Source of all values: a machine-learned model estimating the named method's output, not calculations or measurements. Some random noise has been added.

The table lists the ML-predicted HSE06 binding energy (separated minus paired, all defects neutral) for the first-neighbour pair formed by an interstitial Pt atom and vanadium at an interstitial site in litharge-type SnO as about 1.26 eV.
ML-predicted HSE06 pairwise binding energy for the first-neighbour pair formed by N substituting for O and one Au atom in an interstitial position in Ga2O3 (C2/m) (remark: all defects neutral): about 0.9 eV.
System: the first-neighbour pair formed by Al at an interstitial site and a single Bi atom replacing Si in zircon, ZrSiO4; functional: ML-predicted HSE06; neutral-pair binding energy (positive when the pair is more stable than its separate neutral parts): 3.5 eV.
Property: binding energy (neutral pair relative to its separate neutral parts, positive if bound); system: the Mn_Si substitutional defect and an interstitial S atom on neighbouring sites in β-Si3N4; ML-predicted HSE06 value: 2.59 eV.
If ML-predicted HSE06 is used for vanadium occupying one B site and the Mo_B substitutional defect on neighbouring sites in BAs (F-43m), the resulting defect binding energy (pair and separate parts all uncharged, positive means bound) is about 1.8 eV.
What does ML-predicted HSE06 give for the association energy (energy released on pairing, with all species neutral) of the first-neighbour pair formed by one N atom in an interstitial position and the Te-on-O substitution in wurtzite BeO? about 1.1 eV.
